Machine-learning estimates (not calculations).

ML-r2SCAN+rVV10 run on W(110)–monolayer SnSe2 interface finished: W_ad (unrelaxed) = 6.3 J m-2
an ML model of a dielectric-dependent hybrid + spin-orbit coupling run on KTaO3/KNb0.5Sb0.5O3 on YGa0.25Lu0.75O3(001) (remark: this method failed a lab check) finished: valence-band edge of the first layer above that of the second layer = 0.2 eV
ML-r²SCAN run on AlN(0001)–RhGa interface finished: specific interfacial energy = 2.2 J m-2
ML-r²SCAN run on Yb3Ge5 on AlGaSb2(110) finished: specific interfacial energy = 0.3 J m-2